# Learned estimates of DFT results for possibly hypothetical materials (not simulated directly)

amorphous B$_{2}$O$_{3}$-WO$_{3}$-SiO$_{2}$ (38.9 mol% B$_{2}$O$_{3}$ and 15.3 mol% SiO$_{2}$, balance WO$_{3}$)
functional: ML-r2SCAN with HSE06's shift
remark: a learned potential made the glass; this method failed a lab check
estimated Tauc gap: 4.5 eV

interface between crystalline TiAlN$_{2}$ and a-HfO$_{2}$, with 7 interfacial O atoms per nm²
functional: ML-r²SCAN
remark: a learned potential made the glass; this method failed a lab check
effective work function: 5.6 eV

cubic NbC(100) on top of zircon-type GdVO$_{4}$(100)
functional: ML-r2SCAN+rVV10
remark: this method failed a lab check
work of separation: 0.9 J/m²

CoMgO$_{4}$Sn (Imma, orthorhombic), single Mg ↔ Co site swap, charge: 0
functional: ML-r²SCAN
energy to exchange two nearby atoms: 0.1 eV